Machine-learning estimates, not calculations

Crystal, Theory, Remark, Work of separation [J/m²]
R3m MoS₂(0001) covered by Fm3̄m Ca(110), estimated r2SCAN+rVV10, this method failed a lab check: work of separation, 1.22
P4/mmm TaRu(110) covered by P6₃/mmc Dy(101̄1), estimated r2SCAN+rVV10, -, 3.49
P63/mmc Tc(0001) on P63/mmc Pr(0001), estimated r2SCAN+rVV10, -, 3.31
Pnnm InS(010) covered by I4/mmm MoSi₂(110), estimated r2SCAN+rVV10, this method failed a lab check: work of separation, 1.56
Fm3̄m Al(100) covered by Fm3̄m HoS(100), estimated r2SCAN+rVV10, -, 1.47
Pm-3n Nb3Te(110) on Pnma Fe3C(010), estimated r2SCAN+rVV10, -, 4.56
I4/mcm V₅Si₃(101) covered by C2/m Nb₆C₅(111̄), estimated r2SCAN+rVV10, -, 4.66
Amm2 BaTiO₃(010) covered by P2₁/m Ta₂Se₃(101̄), estimated r2SCAN+rVV10, this method failed a lab check: work of separation, 0.7
C2/c Ta₆S(001) covered by P6₃/mmc Co(101̄0), estimated r2SCAN+rVV10, -, 4.45
Pnnm NiSb2(110) on Pnma PtGe(001), estimated r2SCAN+rVV10, -, 1.86
P-6m2 WC(10-10) on F-43m BP(100), estimated r2SCAN+rVV10, this method failed a lab check: work of separation, 3.63
F4̄3m CuI(111)A covered by P6₃/mmc WSe₂(0001), estimated r2SCAN+rVV10, -, 0.2
P63/mmc AlTi4N3(0001) on Fm-3m Al(111), estimated r2SCAN+rVV10, -, 3.98
Pbam Ru₅Si₃(010) covered by P6/mmm AlB₂(0001), estimated r2SCAN+rVV10, -, 4.26
P3̄m1 Co₂AlSi₂(112̄0) covered by P6₃/mmc Ta₂AlC(0001), estimated r2SCAN+rVV10, -, 4.64
I4/m Zr₅Te₄(110) covered by Cmcm CaTi₂O₄(001), estimated r2SCAN+rVV10, -, 0.91
P3̄1m Ta₂N(0001) covered by P3̄1c Ti₃O(101̄0), estimated r2SCAN+rVV10, -, 4.47
F-43m ScPtSb(110) on Pa-3 ZnSe2(110), estimated r2SCAN+rVV10, -, 1.59
F-43m BAs(110) on Fm-3m Ar(100), estimated r2SCAN+rVV10, -, 0.14
P6/mmm ScB₂(112̄0) covered by P6₃/mmc Lu(101̄0), estimated r2SCAN+rVV10, -, 4.13
Pm3̄m NdCd(100) covered by Pm3̄m NbO(100), estimated r2SCAN+rVV10, -, 2.72
R3̄c Al₂O₃(0001) covered by P3̄m1 SrMg₂Bi₂(0001), estimated r2SCAN+rVV10, -, 2.13
Pnma SrCaGe(100) on R-3m Th3N4(0001), estimated r2SCAN+rVV10, -, 0.75
Fm-3m Pd(110) on P63/mmc Ti2AlN(0001), estimated r2SCAN+rVV10, -, 5.34
P4₂/nmc ZrO₂(100) covered by P3̄m1 BaMg₂P₂(0001), estimated r2SCAN+rVV10, -, 1.69
P3₂21 SiO₂(101̄1) covered by Pnma Pt₃Ge₂(100), estimated r2SCAN+rVV10, this method failed a lab check: work of separation, 1.73
Fm3̄m BaSe(100) covered by P6̄m2 MoP(101̄1), estimated r2SCAN+rVV10, this method failed a lab check: work of separation, 0.99
R3̄m NaErS₂(101̄4) covered by Pm3̄m PdCu₃(100), estimated r2SCAN+rVV10, this method failed a lab check: work of separation, 1.34
I4̄2d AgGaTe₂(110) covered by Im3̄m Ta(110), estimated r2SCAN+rVV10, this method failed a lab check: work of separation, 2.35
Au(001) in contact with V₂C(111) (ζ-Fe2N structure), estimated r2SCAN+rVV10, "this method has passed no lab check, and failed one on pairs that react", 3.2
P21/c Co2Al9(001) on I41md TaP(101), estimated r2SCAN+rVV10, -, 3.23
Pnma LaRhO3(100) on Pbam Bi2Al4O9(010), estimated r2SCAN+rVV10, -, 0.79